ML-r²SCAN gives HgLaMoRh4 (I4/m, tetragonal) a Young's modulus of 125 GPa.

ML-r²SCAN predicts that BaLu4Se7 (Pc, monoclinic) has a Young's modulus of 69 GPa.

ML-r²SCAN gives BMn2Ru2Sb2 (I4/m, tetragonal) a Young's modulus of 134 GPa.

ML-r²SCAN gives B3Ba2Cu6Ga7Ir13Y6 (Pmmn, orthorhombic) a Young's modulus of 148 GPa.

ML-r²SCAN predicts that aluminum fluoride (AlF3) (P6_322, hexagonal) has a Young's modulus of 188 GPa.

ML-r²SCAN predicts that Ru3Zn2 (I4/mmm) has a Young's modulus of 254 GPa.

ML-r²SCAN gives B2Ba2C4Ge3Pd (Pm, monoclinic) a Young's modulus of 110 GPa.

ML-r²SCAN gives Al4CdP4S (R3m, rhombohedral) a Young's modulus of 108 GPa.

ML-r²SCAN gives Au2HfMg (Fm-3m, cubic) a Young's modulus of 107 GPa.

ML-r²SCAN predicts that HfZr2NiIr2C3 (Amm2) has a Young's modulus of 318 GPa.

ML-r²SCAN gives Si2SnY5 (I4/mcm, tetragonal) a Young's modulus of 98 GPa.

ML-r2SCAN+rVV10 predicts that AgN20O56Sc3 (P1, triclinic) has a Young's modulus of 19.3 GPa.

ML-r²SCAN gives Ga2HfO6Zn (R-3, rhombohedral) a Young's modulus of 176 GPa.

ML-r²SCAN predicts that AlCo7O2 (P-43m) has a Young's modulus of 156 GPa.

ML-r2SCAN+U gives Co5ZrO8 (Cmmm) a Young's modulus of 174 GPa.

ML-r²SCAN gives MgPd2 (Fd-3m, cubic) a Young's modulus of 109 GPa.